Surrogate-model predictions

{"compound": "film of tetragonal Pd4S(110) on trigonal Er2O2Se(01-11)", "method": "ML-predicted r2SCAN+rVV10", "remark": "this method failed a lab check: work of separation", "separation work [J/m^2]": 1.45}
{"compound": "film of hcp Er(10-10) on rhombohedral PdCoO2(01-15)", "method": "ML-predicted r2SCAN+rVV10", "separation work [J/m^2]": 4.84}
{"compound": "film of face-centered cubic Rh(100) on hexagonal TaB2(10-12)", "method": "ML-predicted r2SCAN+rVV10", "separation work [J/m^2]": 5.47}
{"compound": "film of face-centered cubic Au(100) on hexagonal Ti2GaC(0001)", "method": "ML-predicted r2SCAN+rVV10", "separation work [J/m^2]": 4.39}